Within ML-r2SCAN+rVV10, non-crystalline Ga$_{17}$Se$_{11}$S$_{72}$ (at.%) (remark: a learned potential made the glass) is found to have an average coordination number Z of 2.5. Within ML-r2SCAN+rVV10, non-crystalline B$_{67}$Te$_9$Se$_{24}$ (at.%) (remark: a learned potential made the glass) is found to have an average coordination number Z of 4.9. amorphous Ta65Hf22Si13 at 2.917 g/cm³ was studied in ML-r2SCAN+rVV10 (remark: a learned potential made the glass; the potential biases the coordination), where its average coordination number Z equals 8.9. Within ML-r2SCAN, a-Zr$_{60}$Pt$_{36}$Ti$_4$ (at.%) (remark: a learned potential made the glass) is found to have an average coordination number Z of 12.2. amorphous Sb63Zr11S17Te9 was studied in ML-r2SCAN+rVV10 (remark: a learned potential made the glass), where its average coordination number Z equals 3.5. Within ML-r2SCAN, amorphous Ta69Hf18Co10W3 (remark: a learned potential made the glass) is found to have an average coordination number Z of 12.7. a-Fe$_{77}$B$_{17}$C$_6$ (at.%) was studied in ML-r2SCAN (remark: a learned potential made the glass), where its average coordination number Z equals 12.0. Within ML-r2SCAN+rVV10, non-crystalline As$_9$Se$_{86}$S$_5$ (at.%) (remark: a learned potential made the glass) is found to have an average coordination number Z of 2.1.